Estimates only: a machine-learned model predicted what each named method would give, and no value below is a calculation or measurement. Some random noise has been added.

In the case of Cr(110) deposited over 13.5 atoms of hydrogen per square nanometre on rock salt-type TaN(110) (remark: this method has passed no lab check, and failed one on pairs that react), the relaxed work of separation from ML-r2SCAN+rVV10 is about 2.7 J/m².
With ML-r2SCAN+rVV10, the relaxed separation energy per unit area for a layer of W(110) on a substrate of B-terminated Mo2B(001) with chromium at 0.44 monolayer coverage sandwiched between them (remark: this method has passed no lab check, and failed one on pairs that react) is 4.33 J/m².
For NiSi2(110) coated with NiAl(110), with an amount of oxygen equivalent to 1/4 ML at the boundary (remark: not checked against measurements), the relaxed interfacial work of separation expected from ML-r²SCAN is 1.60 J/m².
Estimated work of separation after relaxation for the Tl(0001)-on-LiTaO3(10-10) interface carrying 1.89 ML of chlorine (remark: this method failed a lab check: a work of adhesion's change between two substrates) (ML-r2SCAN+rVV10): about 0.5 J/m².
